{"compound": "ordered LiTa0.75Nb0.25O3", "space_group": "R3, #146", "method": "ML-HSE06", "predicted band gap [eV]": 5.15}
{"compound": "Pb2RhMoO6", "space_group": "C2/m", "method": "ML-HSE06", "predicted band gap [eV]": 0.72}
{"compound": "NiSb2(BF4)2F6", "space_group": "I4mm, #107", "method": "ML-DD-r2SCANH with spin-orbit coupling", "predicted band gap [eV]": 8.21}
{"compound": "Ti3Se4Br2", "space_group": "C2/m", "method": "ML-HSE06", "predicted band gap [eV]": 0.18}